## trigonal Au2 Mg1 Zn6 (P-3m1, #164)
ML-r2SCAN results
daylight through a 10 nm film: 18.1 %